Surrogate-model predictions

fcc Ac (110)/hexagonal NbSi<sub>2</sub> (0001) junction; ML-predicted r²SCAN+rVV10; work of separation: 2.2 J/m²
orthorhombic SrSn (010)/WC-type MoP (10-11) junction; ML-predicted r²SCAN+rVV10; work of separation: 1.57 J/m²